A fitted model's guesses for real and hypothetical materials:

NbVO4 (P2/c), (100) surface / ML-r2SCAN / ionization potential 4.89 eV
(001)-oriented CCl4Mg4 surface (I4/m) / ML-r2SCAN / ionization potential 5.37 eV
BaCaRu2O8 (R-3), (0001) surface / ML-r2SCAN / ionization potential 5.00 eV
(102)-oriented Al4Sb2SnTe surface (I-42m) / ML-r2SCAN+rVV10 / ionization potential 5.03 eV
(100)-oriented ordered Zr0.25Ti0.75O2 surface (P21) / ML-r2SCAN / ionization potential 7.94 eV
SrMg2Zn2CdP4 (I-42d), (110) surface / ML-r2SCAN / ionization potential 4.41 eV
Sr2As2O7 (P213), (100) surface / ML-r2SCAN / ionization potential 6.47 eV
(12-32)-oriented Fr4HgSb2 surface (R-3m) / ML-r2SCAN+rVV10 / ionization potential 2.42 eV
Mg2ThTi2O7 (Cmcm), (100) surface / ML-r2SCAN / ionization potential 2.48 eV
CaSnSiO5 (C2/c), (20-1) surface / ML-r2SCAN / ionization potential 6.34 eV
Ti2Co2SnSe (P-4m2), (101) surface / ML-r2SCAN / ionization potential 4.16 eV
(01-11)-oriented Cs3O26Sb3Te7 surface (P-3) / ML-r2SCAN+rVV10 / ionization potential 6.02 eV
(SeOF3)(LuF4) (R3m), (11-20) surface / ML-r2SCAN+rVV10 / ionization potential 9.53 eV
(211)-oriented Ba2O6SnZr surface (Fm-3m) / ML-r2SCAN / ionization potential 5.28 eV
Zn4OS3 (I-42m), (102) surface / ML-r2SCAN / ionization potential 6.29 eV
(001)-oriented Na4O5Te surface (P-1) / ML-r2SCAN / ionization potential 4.28 eV
Ra2Cd4Zr3O10S2 (Cmce), (010) surface / ML-r2SCAN / ionization potential 5.60 eV
(01-1)-oriented Be4C28F30N8O2Se8 surface (P-1) / ML-r2SCAN+rVV10 / ionization potential 6.29 eV
Dy14Pt12O45 (P312), (0001) surface / ML-r2SCAN (remark: 4f levels left out) / ionization potential 5.13 eV
(201)-oriented AgO8ScW2 surface (C2/c) / ML-r2SCAN / ionization potential 6.80 eV
(13-3)-oriented C4H12CoO9 surface (Cc) / ML-r2SCAN / ionization potential 4.87 eV
(101)-oriented HgLiO surface (I4/mmm) / ML-r2SCAN / ionization potential 5.33 eV
aluminium phosphate (AlPO4) (I-4), (210) face / ML-r2SCAN / ionization potential 8.38 eV
(010)-oriented AsInMnO5 surface (Pnnm) / ML-r2SCAN+U+rVV10 / ionization potential 6.40 eV